Surrogate-model predictions

crystal	symmetry	case	theory	remark	result
Hf0.5Zr0.5O2 in hafnia's polar orthorhombic form, with Hf and Zr in alternate (001) planes	-	Y_Zr-V_Hf pair	surrogate HSE06	shallow levels aren't counted	0/-1 charge-state transition energy above the VBM 1.05 eV
zinc-blende GaAs	F-43m	B on Ga's site next to interstitial vanadium (V, which isn't a vacancy)	ML-HSE06 hybrid DFT	-	E_b for (B_Ga–vanadiumᵢ)× from B_Ga× + vanadiumᵢ× (positive means attraction) 0.26 eV